Surrogate-model predictions

ML-HSE06 predicts that As on C's site next to Sc on Si's site in 4H-SiC [P63mc] (remark: shallow levels aren't counted) has a ε(+1/0) above the valence band maximum of 0.36 eV.
surrogate hybrid DFT (HSE06) predicts that the vanadium interstitial paired with tungsten on the hafnium site in ferroelectric orthorhombic hafnium oxide (remark: shallow levels aren't counted) has a (−/0) acceptor level below the conduction band of 1.63 eV.
estimated HSE06 gives Te on the N sublattice and Ge at a site normally held by Ga side by side in wurtzite GaN [P63mc] a binding energy in the neutral charge state of -0.57 eV.
ML-HSE06 gives Be on Zr's site next to Sn on Zr's site in baddeleyite (ZrO2) a binding energy (positive if they attract) (Fermi level at mid-gap) of 0.25 eV.